Crystal, Theory, Remark, Valence offset (film less substrate) [eV]
cubic potassium bromide (100) deposited on tetragonal tristrontium silicate (110), ML-r2SCAN+rVV10 with HSE06 band edges, -, -1.65
tetragonal calcium peroxide (001) deposited on cubic KHgF3(110), ML-r2SCAN+rVV10 with HSE06 band edges, -, 0.47
cubic copper(I) iodide (100) deposited on monoclinic neodymium diselenide (100), ML-r2SCAN+rVV10 with HSE06 band edges, 4f levels left out, 0.16
orthorhombic calcium chloride (110) deposited on zircon-type yttrium orthovanadate (100), ML-r2SCAN+rVV10 with HSE06 band edges, -, 0.66
rhombohedral antimony telluride (0001) deposited on tetragonal Sr4As2O(101), ML-r2SCAN+rVV10 with HSE06 band edges, -, 0.04
half-Heusler TaRuSb(100) deposited on cubic hafnium oxide (111), ML-r2SCAN+rVV10 with HSE06 band edges, -, 3.40
rhombohedral RbTbS2(0001) deposited on cubic zinc selenide (110), ML-r2SCAN+rVV10 with HSE06 band edges, 4f levels left out, 2.40
"monoclinic AlGa3N4(010) [wurtzite (11-20)] deposited on cubic germanium(110), fit 2", ML-r2SCAN+rVV10 with HSE06 band edges, -, -2.36